Rough figures, taken from calculations and perturbed at random

When one F atom in place of a host O atom and a single N atom replacing O side by side in α-quartz SiO2 in P3221 is calculated with approximate HSE06 (remark: F_O–N_O(0) has rearranged away from the named sites; the host may rearrange around F_O(0)), the binding energy (positive if they attract) (between neutral defects) is 5.63 eV. When one Ca atom in place of a host Ga atom as a nearest neighbour of C at a site normally held by Ga in wurtzite GaN is calculated with approximate HSE06, the binding energy of the pair in charge state +1 is 1.73 eV. We ran approximate HSE06 on a nearest-neighbor pair of a Ta_Hf substitution and N in place of one O atom in polar orthorhombic HfO2 (remark: some electrons of N_O–Ta_Hf(-8) may be the host's own; N_O–Ta_Hf(-8) may not be converged; some electrons of Ta_Hf(-5) may be the host's own; Ta_Hf(-5) may not be converged) and found that its binding energy associated with N_O(-1) + Ta_Hf(-5) + 2 e⁻ → N_O–Ta_Hf(-8) is -0.37 eV. We ran approximate HSE06 on titanium at a hafnium site next to a vacant hafnium site in HfSiO4 in I41/amd (remark: Ti_Hf–v_Hf(-4) may not be converged; v_Hf(-4) may not be converged) and found that its energy lowering upon pairing, Ti_Hf(0) + v_Hf(-4) → Ti_Hf–v_Hf(-4) is 0.48 eV. When the V_Ge-V_O complex in hexagonal GeO2 is calculated with approximate HSE06 (remark: the host may rearrange around v_Ge–v_O(0); v_Ge–v_O(0) may not be converged; v_Ge–v_O can rearrange into a lower defect; v_Ge can rearrange into a lower defect), the binding energy for E_F pinned at mid-gap is 3.83 eV. When Ta on Hf's site next to a vacancy of Zr in HfZrO4 in Pc (an ordered alloy) is calculated with approximate HSE06 (remark: Ta_Hf–v_Zr can rearrange into a lower defect; v_Zr can rearrange into a lower defect), the complex binding energy, Ta_Hf(+1) + v_Zr(-2) → Ta_Hf–v_Zr(-1) is 0.27 eV. When a Be_B substitution next to substitutional C on the B sublattice in bulk hexagonal BN is calculated with approximate HSE06, the complex binding energy, Be_B(-1) + C_B(+1) → Be_B–C_B(0) is 1.33 eV. When a vacant Te site immediately neighbouring Ga substituting for Cd in zinc-blende CdTe is calculated with approximate HSE06, the neutral-state association energy is 0.57 eV. When C on N's site next to Li on Al's site in wurtzite AlN is calculated with approximate HSE06 (remark: C_N–Li_Al can rearrange into a lower defect), the binding energy in the neutral charge state is 1.25 eV. When a C atom occupying a Si site next to a P_Si substitution in zinc-blende SiGe in F-43m (an ordered alloy) is calculated with approximate HSE06 (remark: C_Si–P_Si(+1) can rearrange into a lower defect; C_Si(0) can rearrange into a lower defect; P_Si(+1) can rearrange into a lower defect), the complex binding energy with E_F at the conduction band's bottom is -0.01 eV. When a vacancy of Zn next to interstitial H in cubic ZnSe is calculated with approximate HSE06, the binding energy (positive if they attract) (between neutral defects) is 3.48 eV. We ran approximate HSE06 on the C_O-N_O complex in α-Al2O3 and found that its binding energy (positive if they attract) (C_O(-2) + N_O(-1) → C_O–N_O(-3)) is -0.09 eV.